According to ML-DFT-r2SCAN, amorphous Zr$_{32}$W$_{31}$Y$_{22}$P$_{15}$ (at.%) (remark: a learned potential made the glass) has a formation energy of -0.18 eV/atom.
According to ML-r²SCAN+rVV10, amorphous (La$_2$O$_3$)$_{0.495}$(Ta$_2$O$_5$)$_{0.41}$(SiO$_2$)$_{0.095}$ (remark: a learned potential made the glass) has a formation energy of -3.47 eV/atom.
At the ML-r²SCAN+rVV10 level, amorphous As$_{31}$Sb$_{15}$Se$_{54}$ (at.%) (remark: a learned potential made the glass) shows a formation energy of -0.07 eV/atom.
According to ML-r²SCAN+rVV10, amorphous Ta79Si17Al4 oxynitride with 20% N (remark: a learned potential made the glass) has a formation energy of -2.64 eV/atom.
According to ML-r²SCAN+rVV10, amorphous B$_{0.89}$Al$_{0.11}$O$_{0.83}$N$_{0.447}$ (remark: a learned potential made the glass) has a formation energy of -1.96 eV/atom.
According to ML-r²SCAN+rVV10, amorphous Ge$_{19}$Te$_{19}$S$_{62}$ (at.%) (remark: a learned potential made the glass) has a formation energy of -0.11 eV/atom.
According to ML-r²SCAN+rVV10, amorphous (In$_2$O$_3$)$_{0.441}$(Nb$_2$O$_5$)$_{0.254}$(SnO$_2$)$_{0.305}$ (remark: a learned potential made the glass) has a formation energy of -2.17 eV/atom.
According to ML-r²SCAN+rVV10, amorphous N$_3$O$_{20}$H$_{77}$ (at.%, mass density 2.161 g cm⁻³) (remark: a learned potential made the glass) has a formation energy of -0.71 eV/atom.
At the ML-r²SCAN+rVV10 level, amorphous (HfO$_2$)$_{0.646}$(Al$_2$O$_3$)$_{0.266}$(SiO$_2$)$_{0.089}$ (remark: a learned potential made the glass) shows a formation energy of -3.47 eV/atom.
According to ML-DFT-r2SCAN, amorphous Fe43Ni26Ta21Y10 (remark: a learned potential made the glass) has a formation energy of 0.05 eV/atom.
At the ML-r²SCAN+rVV10 level, amorphous Si$_{45}$N$_{43}$C$_{12}$ (mass density 2.894 g cm⁻³) (remark: a learned potential made the glass) shows a formation energy of -0.73 eV/atom.
At the ML-r²SCAN+rVV10 level, amorphous (TeO$_2$)$_{0.367}$(MgO)$_{0.3}$(La$_2$O$_3$)$_{0.111}$(SnO$_2$)$_{0.222}$ (remark: a learned potential made the glass) shows a formation energy of -2.23 eV/atom.
At the ML-r²SCAN+rVV10 level, amorphous Y$_2$O$_3$–La$_2$O$_3$ (94 mol% Y$_2$O$_3$, 6 mol% La$_2$O$_3$) (remark: a learned potential made the glass) shows a formation energy of -3.77 eV/atom.
At the ML-r²SCAN+rVV10 level, amorphous Ga89N7B4 oxynitride with 74% N (remark: a learned potential made the glass) shows a formation energy of -1.01 eV/atom.
According to ML-r²SCAN+rVV10, amorphous (SiO$_2$)$_{0.663}$(SrO)$_{0.25}$(Al$_2$O$_3$)$_{0.087}$ (remark: a learned potential made the glass) has a formation energy of -3.13 eV/atom.
At the ML-r²SCAN+rVV10 level, amorphous (HfO$_2$)$_{0.542}$(SrO)$_{0.417}$(La$_2$O$_3$)$_{0.042}$ (remark: a learned potential made the glass) shows a formation energy of -3.57 eV/atom.